Calculated results with some random noise added

monoclinic hafnium oxide, hydrogen interstitial paired with tantalum replacing hafnium / approximate DFT-HSE06 / trap level Et − Ev (2+/0): 4.25 eV